P-4m2 CdZnTe2(112) [zincblende (110)] on I4/mmm In(001) | ML-r2SCAN+rVV10 (remark: this method failed a lab check) | work of interfacial separation: 0.5 J m-2